* CeNiTeO6 (space group P42nm): ML-r2SCAN+U modulus of rigidity (G) 63 GPa
* Sn2Br3Cl (space group Pm): ML-r2SCAN+rVV10 modulus of rigidity (G) 7.2 GPa